| Compound | Symmetry | System | Theory | Remark | (0/-1) defect level above the top of the valence band [eV] |
|---|---|---|---|---|---|
| BaSi6ON8 | Imm2, orthorhombic | Zr-on-O substitution | ML-HSE06 hybrid DFT | further charges may be stable | 3.85 |
| Nb2ZrZnO8 | P2, monoclinic | H interstitial | ML-HSE06 hybrid DFT | further charges may be stable | 4.45 |
| Ge(TeO3)2 | P21/c | Ag on O's site | ML-HSE06 hybrid DFT | further charges may be stable | 3.68 |
| Sn2NiFeTa2 | I-42d, tetragonal | Ta vacancy | ML-HSE06 hybrid DFT | further charges may be stable | 0.58 |
| TlBa(N3)3·H2O | P-1, triclinic | H vacancy | ML-HSE06 hybrid DFT | further charges may be stable | 2.04 |
| H5SNO7 | C2/c | H vacancy | ML-r2SCAN with HSE06 band edges | further charges may be stable | 2.51 |
| BeAg2GeS4 | I-4, tetragonal | Br-on-S substitution | ML-HSE06 hybrid DFT | further charges may be stable | 1.86 |
| IrAlAcO6 | P312, trigonal | Ac vacancy | ML-r2SCAN with HSE06 band edges | further charges may be stable | 0.74 |
| TaLaBa2O6 | P2_1/c, monoclinic | Tc-on-Ta substitution | ML-r2SCAN with HSE06 band edges | further charges may be stable | 2.85 |
| WGeS4 | P-6m2, hexagonal | Fe-on-W substitution | ML-r2SCAN+rVV10 with HSE06 band edges | further charges may be stable | 0.75 |
| CdErCsTe3 | Cmcm, orthorhombic | Mg-on-Er substitution | ML-DD-RSH-CAM | further charges may be stable; 4f levels left out | 0.35 |
| AgCaAs | P6_3mc, hexagonal | As vacancy | ML-DD-RSH-CAM | further charges may be stable | 0.35 |
| BeAl4P4Se | R3m | Be vacancy | ML-r2SCAN with HSE06 band edges | further charges may be stable | 0.62 |
| HfZnCuCsS4 | Ama2, orthorhombic | Nb-on-Hf substitution | ML-r2SCAN+rVV10 with HSE06 band edges | further charges may be stable | 2.64 |
| ZnGa2Te4 | I-4 | Pd on Ga's site | ML-DD-RSH-CAM | further charges may be stable | 0.57 |
| ordered ScIn1.5Ga1.5S6 | P-1, triclinic | Ir-on-Ga substitution | ML-DD-RSH-CAM | further charges may be stable | 2.27 |
| CuLi2AsS4 | I-4, tetragonal | S vacancy | ML-HSE06 hybrid DFT | further charges may be stable | 2.02 |
| SnS2 (stannic sulfide) | R-3m, rhombohedral | Hf-on-Sn substitution | ML-HSE06 hybrid DFT | further charges may be stable | 2.55 |
| Ca2SbPO6 | Cmc21 | Ca on Sb's site | ML-r2SCAN with HSE06 band edges | further charges may be stable | 1.36 |
| ordered Cd0.2Zn0.8Te | I-4m2, tetragonal | Te on the Cd site | ML-r2SCAN with HSE06 band edges | further charges may be stable | 1.47 |
| WSeS (tungsten sulfide selenide) | P6_3mc, hexagonal | S vacancy | ML-r2SCAN+rVV10 with HSE06 band edges | further charges may be stable | 1.12 |
| Sr3GeO | Pnma, orthorhombic | Li-on-Sr substitution | ML-HSE06 hybrid DFT | further charges may be stable | 0.00 |
| Ge (germanium) | P6_3/mmc, hexagonal | substitutional Ga | ML-DD-RSH-CAM | further charges may be stable | 0.01 |
| BeMgTe2 | P31m, trigonal | Mg on the Te site | ML-DD-RSH-CAM | further charges may be stable | 2.44 |
| Sc2Si2O7 | C2/m | Cd on Sc's site | ML-r2SCAN with HSE06 band edges | further charges may be stable | 1.53 |
| Ga4SiC4 | P-43m, cubic | Mg-on-Ga substitution | ML-r2SCAN with HSE06 band edges | further charges may be stable | 0.19 |
| FeSbS | P21/c | F on S's site | ML-r2SCAN with HSE06 band edges | further charges may be stable | 1.06 |
| SrSiO3 | P-1 | Li on Sr's site | ML-HSE06 hybrid DFT | further charges may be stable | 0.84 |
| Cs2MnCl4 | I4/mmm | interstitial Cl | ML-r2SCAN+rVV10 with HSE06 band edges | further charges may be stable | 1.71 |
| ordered Ga0.5Al0.5P | P-4m2, tetragonal | Si-on-P substitution | ML-HSE06 hybrid DFT | further charges may be stable | 0.50 |
| InSb3O6 | Ia-3 | In vacancy | ML-r2SCAN+rVV10 with HSE06 band edges | further charges may be stable | 0.71 |
| Bi2Ca2Ba | P-3m1, trigonal | Ba vacancy | ML-HSE06 hybrid DFT | further charges may be stable | 0.10 |